Surrogate-model predictions

ML-HSE06 predicts that the Zn-on-Ge substitution immediately neighbouring W at a site normally held by Ge in rutile GeO2 has a binding energy when E_F lies at the conduction band's bottom of 0.77 eV.
surrogate HSE06 predicts that Hf at a site normally held by Al in the first coordination shell of the Cl-on-N substitution in wurtzite AlN (P63mc) has a fixed-charge binding energy (q = 0) of 1.22 eV.